Learned estimates of DFT results (not first-principles results):

ML-r2SCAN+rVV10 run on C7H7CeN2O8 in P-1 finished: estimated band gap volume deformation potential = 1.87 eV
ML-r²SCAN run on orthorhombic AlGd₃O₆ in Cmc2₁ finished: estimated band gap volume deformation potential = -1.36 eV
ML-r2SCAN+rVV10 run on ErLu3Hf3TiO14 in Pmn21 (remark: 4f levels left out) finished: estimated band gap volume deformation potential = -0.27 eV
ML-r2SCAN+rVV10 run on trigonal IrBaS₂F in P312 finished: estimated band gap volume deformation potential = -0.56 eV
ML-r²SCAN run on monoclinic Cu₂AgF₈ in P2₁/c finished: estimated band gap volume deformation potential = 0.48 eV
ML-r2SCAN+U run on monoclinic W₂GaNaO₈ in C2/c finished: estimated band gap volume deformation potential = -0.40 eV
ML-r²SCAN run on triclinic Ga₇O₂₀P₄ in P-1 finished: estimated band gap volume deformation potential = -4.24 eV
ML-r²SCAN run on Ag5Pr4Si4O16F in Pc (remark: 4f levels left out) finished: estimated band gap volume deformation potential = -0.88 eV
ML-r2SCAN+rVV10 run on C26H40S2 in P-1 finished: estimated band gap volume deformation potential = 0.61 eV
ML-r²SCAN run on orthorhombic BiZnON in Pca2₁ finished: estimated band gap volume deformation potential = 2.53 eV
ML-r²SCAN run on Zn2OS in P-1 finished: estimated band gap volume deformation potential = -2.76 eV
ML-r2SCAN+rVV10 run on triclinic V₂P₄S₁₃ in P-1 finished: estimated band gap volume deformation potential = 0.65 eV
ML-r2SCAN+rVV10 run on orthorhombic SnCdEuS₄ in Ama2 finished: estimated band gap volume deformation potential = -0.46 eV
ML-r²SCAN run on monoclinic Sc₂As₃PAu₂O₁₄ in P2₁ finished: estimated band gap volume deformation potential = -0.95 eV
ML-r²SCAN run on Li2CdSiTeS3 in Cm finished: estimated band gap volume deformation potential = -2.21 eV